Neural-network predictions.

We ran ML-r²SCAN on KMgScAl6S12 [P21/c] and found that its E_form is -1.47 eV/atom.
When Li2B4N5H [Pnma] is calculated with ML-r²SCAN (remark: without LO-TO splitting), the highest optical phonon frequency at Γ is 2882 cm-1.
We ran ML-r²SCAN with HSE06 band edges on the Cs_Cd defect in Cs6CdBr8 [Fm-3m] (remark: further charges may be stable) and found that its (0/-) CTL above the VBM is 1.37 eV.
We ran ML-r²SCAN on Ag2CdSiTe2S2 [P1] (temperature: 300) and found that its isotopically pure average lattice thermal conductivity at 300 K (r2SCAN, BTE) is 0.57 W/(m·K).